Machine-learning estimates, not calculations

{"formula": "2H-WS2", "sg": "P6_3/mmc, hexagonal", "case": "Vac_S-In_W associate", "xc": "ML-predicted HSE06 hybrid DFT", "remark": "shallow levels aren't counted", "double acceptor level (1-/2-) above Ev [eV]": 0.53}
{"formula": "InGaZnO4", "sg": "P2/m", "case": "Ca on In's site next to Sn on In's site, an ordered alloy", "xc": "ML-estimated HSE06 hybrid DFT", "remark": "shallow levels aren't counted", "donor level (1+/0) above Ev [eV]": 0.14}
{"formula": "4H-SiC", "case": "S_C-Ga_C associate", "xc": "surrogate HSE06 hybrid DFT", "remark": "shallow levels aren't counted", "donor level (1+/0) above Ev [eV]": 2.96}
{"formula": "diamond cubic Si", "sg": "Fd-3m", "case": "Pt on Si's site next to Ti on Si's site", "xc": "ML-HSE06 hybrid DFT", "remark": "shallow levels aren't counted", "donor level (1+/0) above Ev [eV]": 0.31}
{"formula": "wurtzite AlN", "sg": "P63mc", "case": "Fe on Al's site next to W on Al's site", "xc": "ML-predicted HSE06 hybrid DFT", "remark": "shallow levels aren't counted", "donor level (1+/0) above Ev [eV]": 3.02}
{"formula": "m-ZrO2", "case": "W_Zr-Cl_O associate", "xc": "ML-estimated HSE06 hybrid DFT", "remark": "shallow levels aren't counted", "triple acceptor level (2-/3-) above Ev [eV]": 5.17}
{"formula": "tetragonal HfSiO4", "sg": "I4_1/amd, tetragonal", "case": "Sn_Hf-N_O associate", "xc": "ML-HSE06 hybrid DFT", "remark": "shallow levels aren't counted", "transition level (4+/3+) above Ev [eV]": 0.91}
{"formula": "hexagonal BN", "case": "Zr_B-Mg_B associate", "xc": "surrogate HSE06 hybrid DFT", "remark": "shallow levels aren't counted", "double donor level (2+/1+) above Ev [eV]": 0.46}
{"formula": "monoclinic ordered Hf0.5Zr0.5O2", "sg": "Pc, monoclinic", "case": "Y_Zr-As_Zr associate, ordered alloy", "xc": "estimated HSE06 hybrid DFT", "remark": "shallow levels aren't counted", "transition level (0/2-) above Ev [eV]": 3.61}
{"formula": "zinc-blende GaAs", "sg": "F-43m", "case": "C on As's site next to interstitial N", "xc": "surrogate HSE06 hybrid DFT", "remark": "shallow levels aren't counted", "double acceptor level (1-/2-) above Ev [eV]": 1.18}
{"formula": "α-Al2O3", "case": "Te_O-Sb_Al associate", "xc": "ML-HSE06 hybrid DFT", "remark": "shallow levels aren't counted", "transition level (4+/2+) above Ev [eV]": 0.96}
{"formula": "wurtzite GaN", "sg": "P6_3mc, hexagonal", "case": "Ti_Ga-Mo_Ga associate", "xc": "surrogate HSE06 hybrid DFT", "remark": "shallow levels aren't counted", "transition level (4+/3+) above Ev [eV]": 0.32}